Every entry in this file is a machine-learned estimate of what the listed functional would return, not a calculated or measured result. Some random noise has been added.

Within ML-predicted HSE06, the defect-defect binding energy for Ba substituting for Ga adjacent to Sn substituting for Ga in GaSb (remark: all defects neutral) comes to 1.1 eV.
Turning to a defect pair in hexagonal La2O3 with the Pt interstitial next to vanadium substituting for La, the ML-predicted HSE06 binding energy (cost of moving the two defects far apart, all species neutral) amounts to 1.73 eV.
Q: What is the ML-predicted HSE06 association energy (energy released on pairing, with all species neutral) for Hf0.5Zr0.5O2 in hafnia's polar orthorhombic form, with Hf and Zr in alternate (001) planes containing an interstitial B atom and H occupying one O site as nearest neighbours? A: 1.03 eV.
If ML-predicted HSE06 is used for a defect pair in bulk hexagonal BN with an interstitial Mo atom next to S substituting for N (remark: all defects neutral), the resulting pair binding energy is 1.55 eV.
In the ML-predicted HSE06 description of substitutional S on the O site with the Br_O substitutional defect as its nearest neighbour in bixbyite Sc2O3, the binding energy (separated minus paired, all defects neutral) is -0.3 eV.
The short answer is that the ML-predicted HSE06 binding energy (energy released when two neutral defects form a neutral pair) for a single Fe interstitial next to Ca occupying one B site in bulk hexagonal BN is about 6.3 eV.
The ML-predicted HSE06 data give the binding energy (energy released when two neutral defects form a neutral pair) for the Bi-on-O substitution directly beside substitutional Cl on the O site in rutile GeO2 as 0.7 eV.
For the first-neighbour pair formed by the Sb_O substitutional defect and Br at a site normally held by O in Sc2O3 (Ia-3), the ML-predicted HSE06 binding energy (drop in energy from two distant neutral defects to one neutral pair) is 2.73 eV.
With ML-predicted HSE06, the pair binding strength (energy by which the neutral pair lies below its separate neutral constituents) for the V_O defect and Au at an interstitial site in adjacent positions in the Ga2O3 lattice is 4.8 eV.
The pair binding energy for monolayer WSe2 with one vanadium atom adsorbed on the sheet sitting right next to P occupying one Se site (remark: all defects neutral), according to ML-predicted HSE06, is 1.9 eV.
What does ML-predicted HSE06 give for the neutral-pair binding energy (positive when the pair is more stable than its separate neutral parts) of the nearest-neighbour pair of the F_O substitutional defect and Ru at a site normally held by Ti in SrTiO3? about 2.95 eV.
Note that the ML-predicted HSE06 neutral complex binding energy for a vacancy on the Ti sublattice paired with Ru occupying one Sr site at nearest-neighbour distance in SrTiO3 (I4/mcm) is about 4.21 eV.
Next is one Bi atom in place of a host Ga atom directly beside interstitial Li in GaP, where ML-predicted HSE06 puts the binding energy (separated minus paired, all defects neutral) at 0.6 eV.
The binding energy (neutral pair relative to its separate neutral parts, positive if bound) that ML-predicted HSE06 assigns to one W atom in an interstitial position in the first coordination shell of interstitial Zr in TiO2 (I41/amd) is -0.21 eV.
